ML-r2SCAN predicts that CuMg(SeO4)2 (001) (P21/c, no. 14) (from the bulk band edges) has an ionization potential (IP) of 8.5 eV.
ML-r2SCAN+rVV10 with HSE06 band edges predicts that Pm-3m YPd3(110) on P42/nmc ZrO2(001) (remark: this method failed a lab check) has a Schottky barrier height for electrons of 1.2 eV.
ML-r2SCAN+rVV10 predicts that the CoSi(001)/Al(111) interface (remark: this method failed a lab check) has a work of separation W_sep of 2.7 J/m2.
ML-r2SCAN predicts that PtS2 (R-3m, no. 166) has an electronic dielectric permittivity εel (r2SCAN meta-GGA) of 11.
ML-HSE06 predicts that Sn-site Pm (Pm(Sn)) in Bi3InSn2Se8 (C2/m, no. 12) (remark: further charges may be stable; 4f levels left out) has an E(0/+) - E_VBM of 0.6 eV.
ML-r2SCAN predicts that Hf(SO4)2 (Pnma, no. 62) (at 300 K) has a phonon thermal conductivity of the isotopically pure crystal of 1.3 W m-1 K-1.
ML-HSE06 predicts that a neutral O-site vacancy (V(O)) in Y3GaO6 (Cmc21, no. 36) (O-rich) has a formation energy E_f of 5.0 eV.
ML-r2SCAN0 gives NaRuAlH6 (P21/m, no. 11) (remark: without LO-TO splitting) a highest-frequency Γ mode without LO–TO splitting of 2235 cm⁻¹.
ML-r2SCAN gives Ba6Ga19In4 (C2/m, no. 12) a rigidity modulus of 27 GPa.
ML-r2SCAN predicts that Na3Li6ZrCu9As8 (Fdd2) has a ΔHf of -0.5 eV atom⁻¹.
ML-r2SCAN predicts that NbCu4 (P63/mmc, no. 194) has a rigidity modulus of 61 GPa.
ML-r2SCAN predicts that Ba4Mg6F19 (I23, no. 197) has a ΔHf of -3.9 eV atom⁻¹.
ML-r2SCAN+rVV10 gives F14H15BrO4 (P-1, no. 2) a CBM effective mass of 10 m0.
ML-r2SCAN predicts that a neutral Te-site vacancy (V(Te)) in TeCo (P2/c, no. 13) (Te-rich) has a formation energy E_f of 2.4 eV.
ML-r2SCAN gives Ti6CoIr (Pm-3, no. 200) a free-carrier plasma frequency of 2.7 eV.
ML-r2SCAN predicts that BaZn2(PO4)2 (P21/c, no. 14) (at 300 K) has a phonon thermal conductivity of the isotopically pure crystal of 1.1 W m-1 K-1.
ML-r2SCAN+rVV10 predicts that TeSb3Se6 (F-43m, no. 216) has a free-carrier plasma frequency of 1.8 eV.
ML-r2SCAN+rVV10 gives NaNd2RuO6 (P21, no. 4) (temperature: 300) a κL (avg., isotopically pure, 300 K, r2SCAN-BTE) of 3.1 W m-1 K-1.
ML-r2SCAN+rVV10 with HSE06 band edges gives the TiW(100) (Fd-3m) [bcc (100)]/YPO4(110) (I41/amd) interface (remark: this method failed a lab check) a Schottky barrier height for electrons of 2.4 eV.
ML-r2SCAN gives Ca2PdAs2 (C2/m) a free-carrier plasma frequency of 2.5 eV.
ML-r2SCAN predicts that CoRh2OsSn4Pt2 (P4/mmm) has a bulk elastic modulus of 178 GPa.
ML-r2SCAN gives LaAg2InZn (P4/nmm) a free-carrier plasma frequency of 4.6 eV.
ML-r2SCAN predicts that KPr(SO4)2 (Pc, no. 7) has an effective hole mass of 13 m0.
ML-r2SCAN gives the (11-20) surface of Cd5Se4S (R3m) an ionization potential (IP) of 6.0 eV.